SrPd$_{2}$Ga$_{5}$ in Immm
functional: ML-r²SCAN
K$_{0}$: 78 GPa

SrGe(PO$_{4}$)$_{2}$ in C2/m
functional: ML-r²SCAN
effective mass of holes: 2.08 mₑ

In$_{0.9375}$Al$_{0.0625}$As$_{0.875}$Sb$_{0.125}$/CdMgS (Cd content 43.75%) heterostructure, coherently strained to (001)-oriented GaSb
functional: ML-HSE06+SOC
remark: this method failed a lab check
valence-band offset (In$_{0.9375}$Al$_{0.0625}$As$_{0.875}$Sb$_{0.125}$ minus Cd$_{0.4375}$Mg$_{0.5625}$S): 1.70 eV

discandium trisulfide (Sc$_{2}$S$_{3}$) in Fddd, Ti dopant on a Sc site
functional: ML-r2SCAN with HSE06 band edges
remark: further charges may be stable
(+1/0) defect level above the top of the valence band: 1.49 eV

P63/mmc BN(0001) on Cmcm V2B3(111)
functional: ML-r2SCAN+rVV10
remark: this method failed a lab check
separation work: 0.50 J/m^2

Ti$_{2}$TaSi$_{2}$ in P4/mbm, (210) face
functional: ML-GGA-PBEsol
work function Φ: 4.36 eV

barium metatantalate (BaTa$_{2}$O$_{6}$) in Pmm2, Ba interstitial, in the growth limit that most favours this defect
functional: ML-r2SCAN with HSE06 band edges
remark: further charges may be stable
formation energy with the Fermi level at midgap: 0.77 eV

Co3Be2Al in P-3m1
functional: ML-r²SCAN
shear modulus of elasticity: 133 GPa